Surrogate-model predictions for real and hypothetical materials (not simulated directly):

With an ML model of a dielectric-dependent hybrid + spin-orbit coupling, we obtain for KTaO3/AgTaO3 on PrScO3(001) (remark: this method failed a lab check) a conduction band offset ΔE_c (positive if lower in KTaO₃) of 0.13 eV. Calculations on β-MoTe₂(001)/BaZnF₄(010) with ML-r²SCAN+rVV10 (remark: this method failed a lab check) yield an ideal work of separation (W_sep) of 0.28 J/m². With ML-r²SCAN+rVV10 with HSE06 band edges, we obtain for a NdN(100)/BaMg₂Bi₂(0001) junction (remark: 4f levels left out) a valence band offset ΔE_v (positive if lower in BaMg₂Bi₂) of -1.06 eV. Calculations on N3As2S6 in R-3m with ML-HSE yield a predicted bandgap of 0.00 eV. With ML-GGA-PBEsol, we obtain for a (331)-oriented LiMgNiAu surface in F4̄3m a surface energy per unit area of 1.17 J/m². With ML-r²SCAN, we obtain for Bi2Ga2Pb in Cmcm a formation energy per atom of 0.06 eV/atom. Calculations on Fe(100)/TiPtGe(110) with ML-r²SCAN+rVV10 (remark: this method failed a lab check) yield an ideal work of separation (W_sep) of 3.35 J/m². Calculations on amorphous Zn₀.₈₁Li₀.₁₃In₀.₀₆O₀.₉₆₅ with ML-r²SCAN+rVV10 (remark: a learned potential made the glass) yield a ΔE_form of -1.60 eV/atom. With ML-r²SCAN+D4, we obtain for Ca₂Th₂AsPH₈ in P2₁ a predicted bandgap of 1.19 eV. Calculations on an Ar(110)/SrTiO₃(110) junction with ML-r²SCAN+rVV10 with HSE06 band edges yield a valence band offset ΔE_v (positive if lower in SrTiO₃) of -4.08 eV. Calculations on TiRuO₃F₂ in Cmmm with ML-HSE yield a predicted bandgap of 1.54 eV. With ML-HSE, we obtain for amorphous Sb87Mg13 oxynitride with 38% N (remark: a learned potential made the glass) a predicted gap with tail states of 2.53 eV. Calculations on Ni alloyed with Tl (T = 900 K) with ML-r²SCAN yield a free energy of solute segregation to grain boundaries of -0.96 eV. With ML-r²SCAN, we obtain for a neutral missing Mn atom (V_Mn) in MnFeGe in P3̄m1 (Mn-rich chemical potentials) an energy of formation of 0.27 eV. Calculations on ZrSi₂(010)/AgCu₂PS₄(010) with ML-r²SCAN+rVV10 with HSE06 band edges (remark: this method failed a lab check) yield an n-type Schottky barrier height of 1.54 eV. With ML-r²SCAN, we obtain for LaYZrSi₄Ir₅ in P2/m a plasma frequency of 3.49 eV. Calculations on a (101)-oriented Nb₃Ru₄Cu surface in I4/mmm with ML-r²SCAN yield a work function φ of 4.21 eV. Calculations on Ni₂B(110)/Ho₂O₃(110) with ML-r²SCAN+rVV10 with HSE06 band edges (remark: this method failed a lab check; 4f levels left out) yield an n-type Schottky barrier height of 2.05 eV. Calculations on monolayer Bi2Te3 on RuO2(110) with ML-r²SCAN+rVV10 yield a rigid work of separation of 0.57 J/m². With ML-r²SCAN, we obtain for amorphous La₂₈Mo₄₇Se₂₅ (remark: a learned potential made the glass) a dielectric constant κ (static) of 19.9. Calculations on the NiBi₂/SiGe(001) interface with ML-r²SCAN yield a specific interface energy γ_i of 0.36 J/m². With an ML model of a dielectric-dependent hybrid + spin-orbit coupling, we obtain for the Pb₀.₅Sr₀.₅TiO₃/Ag₀.₅K₀.₅TaO₃ heterojunction, coherently strained to (001)-oriented SrTiO₃ (remark: this method failed a lab check) a conduction band offset ΔE_c (positive if lower in Sr₀.₅Pb₀.₅TiO₃) of 0.08 eV. With ML-r²SCAN, we obtain for Li2Tl2GaTc2F15 in P-1 a bulk modulus K of 28.9 GPa. With ML-r²SCAN+U, we obtain for SrCa₃Hg₄F₁₆ in P2₁/c a shear modulus of 25.8 GPa. Calculations on the (111) surface of HfMnW4 in F-43m with ML-r²SCAN yield a surface energy per unit area of 3.10 J/m². With an ML model of a dielectric-dependent hybrid + spin-orbit coupling, we obtain for β-Al1.25Ga0.75O3/β-Al0.75In0.5Ga0.75O3 on β-Al0.5Ga1.5O3(001) (remark: this method failed a lab check) a valence band offset ΔE_v (positive if lower in β-Al₀.₇₅In₀.₅Ga₀.₇₅O₃) of -0.40 eV. Calculations on ScPt(110)/TeO₂(101) with ML-r²SCAN+rVV10 with HSE06 band edges (remark: this method failed a lab check) yield an n-type Schottky barrier height of 1.27 eV. With ML-G0W0 with spin-orbit coupling, we obtain for MoP2Te2 in Pc a predicted bandgap of 1.06 eV. Calculations on Ba5Sc3Ti21Ga6 in Pmma with ML-r²SCAN yield a plasma frequency of 1.52 eV. Calculations on amorphous Sb20As23Se57 with ML-r²SCAN+rVV10 (remark: a learned potential made the glass) yield a tensile modulus of 17.1 GPa. Calculations on Tl₂Mg₃Cl₈ in C2/m with ML-r²SCAN+rVV10 (remark: without LO-TO splitting) yield a highest optical phonon frequency at Γ of 323 cm^-1. Calculations on CaAu₂(SO₄)₄ in C2/c with ML-r²SCAN yield a bulk modulus K of 28.9 GPa.